Estimated by a model fitted to DFT

Q: What does estimated HSE06 give for the P_N-W_Ga pair in wurtzite GaN (remark: shallow levels aren't counted)?
A: The transition level above valence band (+3/+2) is 1.16 eV.

Q: What does ML-predicted r2SCAN give for Sr_Si bound to a nearest-neighbour Si vacancy carrying total charge 0 in SiC (4H)?
A: The long-range migration barrier is 4.76 eV.

Q: What does ML-estimated HSE06 give for Be on Hf's site next to In on Hf's site in monoclinic HfO2 (remark: shallow levels aren't counted)?
A: The transition level above valence band (0/-1) is 1 eV.

Task: estimate the estimated HSE06 result for an interstitial O atom in the first coordination shell of F on the O sublattice in alpha-quartz SiO2 (space group P3221).
Answer: binding energy (positive if they attract) (F_O(+1) + O_i(-1) → F_O–O_i(0)) 3.35 eV